Estimated by a model fitted to DFT

ML-r2SCAN+rVV10 run on R-3 YI3(0001) on P63/mmc GaSe(0001) finished: separation work = 0.19 J m⁻²
ML-r2SCAN+rVV10 run on cubic Mo (100)/orthorhombic Hf3AlN (001) interface finished: separation work = 4.74 J m⁻²